# ML estimates for real and hypothetical materials

| crystal | symmetry | functional | estimated least direct gap [eV] |
|---|---|---|---|
| Fr6AlSb3 | P21/m | ML-r2SCAN+rVV10 | 0.77 |
| C5H6OS2 | P21/c | ML-DFT-HSE06 | 3.97 |
| Ca$_9$YPN$_6$ | Fm$\bar{3}$m | ML-GW (G0W0 from r2SCAN) | 1.77 |
| Gd3NbO7 | P2221 | ML-DFT-r2SCAN | 3.50 |